Machine-learning estimates, not calculations

surrogate r2SCAN+rVV10 run on GdSb(100) (Fm-3m)/ScSi(010) (Cmcm) finished: work of separation = 1.51 J/m²
surrogate r2SCAN+rVV10 run on La2BiO2(101) (I4/mmm)/YSi2(10-10) (P6/mmm) finished: work of separation = 1.12 J/m²
surrogate r2SCAN+rVV10 run on CoSi(110) (P213)/FeNi(101) (P4/mmm) finished: work of separation = 3.68 J/m²
surrogate r2SCAN+rVV10 run on SrMg(100) (Pm-3m)/ZrCoBi(110) (F-43m) (remark: this method failed a lab check: work of separation) finished: work of separation = 1.99 J/m²
surrogate r2SCAN+rVV10 run on Ba4As2O(001) (I4/mmm)/ZnS(110) (F-43m) finished: work of separation = 1.05 J/m²
surrogate r2SCAN+rVV10 run on I-42d CaGeN2(110) on R-3m TlBiTe2(0001) finished: work of separation = 0.38 J/m²
surrogate r2SCAN+rVV10 run on Fm-3m ScSe(100) on Pm-3m NbIr3(111) finished: work of separation = 2.54 J/m²
surrogate r2SCAN+rVV10 run on Zn(0001) (P63/mmc)/PbCl2(001) (Pnma) (remark: this method failed a lab check: work of separation) finished: work of separation = 0.42 J/m²
surrogate r2SCAN+rVV10 run on Mg(0001) (P63/mmc)/VRh3(111) (Pm-3m) finished: work of separation = 3.2 J/m²
surrogate r2SCAN+rVV10 run on CaS(100) (Fm-3m)/K2SO4(001) (Pnma) finished: work of separation = 0.32 J/m²
surrogate r2SCAN+rVV10 run on Cu15Si4(110) (I-43d)/FeCo(110) (Pm-3m) finished: work of separation = 3.55 J/m²
surrogate r2SCAN+rVV10 run on Fm-3m HgF2(111) on Fm-3m Na2S(111) finished: work of separation = 0.78 J/m²